Estimated by a model fitted to DFT

formula & method & remark & W_sep [J/m²] \\
\hline
Fm-3m YSe(100) on I4/mmm ZrAl3(001) & ML-r²SCAN+rVV10 & - & 2 \\
C2/c Ta2O5(100) on P63/mmc LiO(0001) & ML-r²SCAN+rVV10 & - & 0.8 \\
InF3(01-12) (R-3c) with a ZnGa2O4(111) (Fd-3m) overlayer & ML-r²SCAN+rVV10 & - & 1.1 \\
ZrIr3(110) (Pm-3m) with a RuO2(100) (P42/mnm) overlayer & ML-r²SCAN+rVV10 & - & 3.3 \\
DyH2(111) (Fm-3m) with a PtSn2(110) (Fm-3m) overlayer & ML-r²SCAN+rVV10 & - & 1.6 \\
P63/mmc Mo2GaC(0001) on P-3m1 Co2AlSi2(0001) & ML-r²SCAN+rVV10 & - & 4.6 \\
Fm-3m TbTe(100) on Pm-3m LaCd(100) & ML-r²SCAN+rVV10 & - & 1.3 \\
anti-CdI2-type Nb2C(01−12) covered by Zr(0001) & ML-r²SCAN+rVV10 & this method has passed no lab check, and failed one on pairs that react & 3.8 \\
Pnma SrNbO3(010) on I41/a SrZnF4(001) & ML-r²SCAN+rVV10 & this method failed a lab check: work of separation & 1.5 \\
CdSnAs2(110) (I-42d) with a ZrTe(10-10) (P-6m2) overlayer & ML-r²SCAN+rVV10 & this method failed a lab check: work of separation & 0.3 \\
TaN(10−10) (tungsten carbide type) covered by Rh(111) & ML-r²SCAN+rVV10 & this method has passed no lab check, and failed one on pairs that react & 2.8 \\
Fm-3m SrS(100) on Fm-3m GeTe(100) & ML-r²SCAN+rVV10 & - & 0.6 \\
SrAg5(11-21) (P6/mmm) with a NbSe3(001) (P21/m) overlayer & ML-r²SCAN+rVV10 & - & 1.3 \\
SiS2(100) (Ibam) with a Ca(110) (Fm-3m) overlayer & ML-r²SCAN+rVV10 & this method failed a lab check: work of separation & 0.5 \\
Li2ZrF6(10-10) (P-31m) with a SiO2(101) (I-42d) overlayer & ML-r²SCAN+rVV10 & - & 1.5 \\
Cmcm Nb2B3(111) on Im-3m Mo(110) & ML-r²SCAN+rVV10 & - & 4.4 \\
KZnF3(100) (Pm-3m) with a TiN(100) (Fm-3m) overlayer & ML-r²SCAN+rVV10 & this method failed a lab check: work of separation & 1.6 \\
Na2O(110) (Fm-3m) with a VH2(111) (Fm-3m) overlayer & ML-r²SCAN+rVV10 & this method failed a lab check: work of separation & 1 \\
C49-type HfSi2(101) covered by CuPd(110) & ML-r²SCAN+rVV10 & this method has passed no lab check, and failed one on pairs that react & 3.4 \\
ZrCoBi(110) (F-43m) with a Si3Ge(112) (P-4m2) [diamond structure (110)] overlayer & ML-r²SCAN+rVV10 & - & 2.4 \\
AuSn4(110) (Ccce) with a Ni3Se2(10-11) (R32) overlayer & ML-r²SCAN+rVV10 & - & 0.9 \\
Pbam Ti9Se2(010) on I4/mcm BaTe2(112) & ML-r²SCAN+rVV10 & this method failed a lab check: work of separation & 1.8 \\
MnIr(112) (P4/mmm) with a Pt3Si(11-1) (C2/m) overlayer & ML-r²SCAN+rVV10 & - & 3.9 \\
KGa3(112) (I-4m2) with a CoSi(100) (P213) overlayer & ML-r²SCAN+rVV10 & this method failed a lab check: work of separation & 2 \\
Ho2O2Se(0001) (P-3m1) with a Ba2MgWO6(111) (Fm-3m) overlayer & ML-r²SCAN+rVV10 & - & 1 \\
Pnma LaLuO3(100) on I4/mcm KN3(112) & ML-r²SCAN+rVV10 & - & 0.9 \\
RuS2(100) (Pa-3) with a PaAs2(001) (P4/nmm) overlayer & ML-r²SCAN+rVV10 & this method failed a lab check: work of separation & 2 \\
V3S(110) (I-42m) with a Zr2Si(001) (I4/mcm) overlayer & ML-r²SCAN+rVV10 & - & 3.5 \\
SrZnF4(101) (I41/a) with a Pt(110) (Fm-3m) overlayer & ML-r²SCAN+rVV10 & this method failed a lab check: work of separation & 0.9 \\
LaTe(100) (Fm-3m) with an Al(110) (Fm-3m) overlayer & ML-r²SCAN+rVV10 & - & 1.1 \\
Li2CN2(101) (I4/mmm) with a Ca2Ge(100) (Pnma) overlayer & ML-r²SCAN+rVV10 & - & 0.6 \\
Pm-3m ScAl3(111) on P6/mmm MgB2(0001) & ML-r²SCAN+rVV10 & - & 3.9 \\